Estimates, from a fitted model

# ML-estimated fusion temperature [K]; ML-estimated highest Γ-point phonon frequency [cm⁻¹]; ML-estimated Debye temperature [K]; ML-estimated bulk modulus [GPa]
K₃PrBr₆: 914, 183, 145, 14
Rb₂Si₈C₂O₁₉: 1238, 1401, 480, 54
B₂Pt: 1660, 856, 404, 270
LuI4: 977, 168, 106, 13
IS: 350, 404, 117, 9
Hf₅Pt₃: 2372, 202, 190, 170
CsLuSe2: 1727, 182, 198, 41
Y3Sb: 2002, 181, 249, 56